crystal  space group  method  effective mass of electrons [mₑ]
SrCa₂H₆  Pnma  ML-r2SCAN  0.9
Ba₂Na₃DyO₄F₂  P4/nmm  ML-r2SCAN  0.6
BaYF₅  C2/c  ML-r2SCAN  1.6
LiScIrSb  F-43m  ML-r2SCAN  1.0
NaYWO₃Br₃·H₂O  P2₁/c  ML-r²SCAN+rVV10  8
Cu₇HgMo₆W₂O₃₂  P-1  ML-r²SCAN+U  17
NH₄MnBr₃  P1  ML-r²SCAN+U+rVV10  0.7
KIn(HPO₃)₂  P6₃mc  ML-r²SCAN+U  0.6
Ag₉P₄Pt₃Rh₅O₂₈  Imma  ML-r2SCAN  1.2
Ag₂TlAlSe₄  I-4  ML-r²SCAN+rVV10  0.10
Ba2LaAlO5  Fmmm  ML-r²SCAN+rVV10  0.9
Bi2ZnCoO6  R3  ML-r²SCAN+U  1.7
Ag18C6I13O9F29  P-3m1  ML-r²SCAN+rVV10  1.2
YSn₇Ir₂F₁₃  P3m1  ML-r²SCAN+rVV10  0.8
Ca₃Co₂Si₄O₁₄  Cm  ML-r²SCAN+U  30
RbCoMn2O6  Pm  ML-r2SCAN  4